Surrogate-model predictions

| Formula | Method | Remark | Work of separation [J/m²] |
|---|---|---|---|
| I4/mmm Hf<sub>3</sub>Te<sub>2</sub>(001) on a Pnma YCuS<sub>2</sub>(100) substrate | ML-r2SCAN+rVV10 | this method failed a lab check: work of separation | 0.3 |
| Fm-3m Rb2O(110) on Pnma BaBr2(101) | ML-r2SCAN+rVV10 | - | 1 |
| Fd-3m LaNi2(100) on P63/mmc C(0001) | ML-r2SCAN+rVV10 | - | 1 |
| P4/mmm MnGa(001) on a F-43m SiGe(110) substrate | ML-r2SCAN+rVV10 | this method failed a lab check: work of separation | 3 |
| I4/mmm ZrH<sub>2</sub>(101) on a Pna2<sub>1</sub> ZnCl<sub>2</sub>(110) substrate | ML-r2SCAN+rVV10 | this method failed a lab check: work of separation | 0.9 |
| Fm-3m VH<sub>2</sub>(111) on an I4/mmm In(101) substrate | ML-r2SCAN+rVV10 | - | 1.1 |
| Pm-3m FeNi<sub>3</sub>(111) on a R-3m B<sub>13</sub>C<sub>2</sub>(01-12) substrate | ML-r2SCAN+rVV10 | - | 4 |
| P63/mmc Ru(0001) on Pm-3m HoHg(100) | ML-r2SCAN+rVV10 | - | 3.8 |
| Fm-3m Pb(110) on P42/mnm Bi2MgO6(110) | ML-r2SCAN+rVV10 | this method failed a lab check: work of separation | 2.9 |
| F-43m GaAs(111)B on a P2<sub>1</sub>/m PbTi<sub>3</sub>O<sub>7</sub>(001) substrate | ML-r2SCAN+rVV10 | - | 1.1 |
| P-6m2 WN(10-10) on a P6<sub>3</sub>/mmc SrCuAs(10-10) substrate | ML-r2SCAN+rVV10 | this method failed a lab check: work of separation | 1 |
| Fm-3m Rh(100) on a P6<sub>3</sub>mc ZnO(11-20) substrate | ML-r2SCAN+rVV10 | this method failed a lab check: work of separation | 2 |
| I4/mmm TiAl<sub>3</sub>(112) on a Pm-3m TmTl(110) substrate | ML-r2SCAN+rVV10 | - | 2.2 |
| Pmn2<sub>1</sub> WTe<sub>2</sub>(001) on a P6<sub>3</sub>/mmc Ho(0001) substrate | ML-r2SCAN+rVV10 | - | 1.8 |
| R-3m PtCoO2(0001) on R-3m RbTbSe2(0001) | ML-r2SCAN+rVV10 | this method failed a lab check: work of separation | 1.1 |
| Pm-3m ErMg(111) on a P6<sub>3</sub>/mmc Hf(0001) substrate | ML-r2SCAN+rVV10 | - | 2.8 |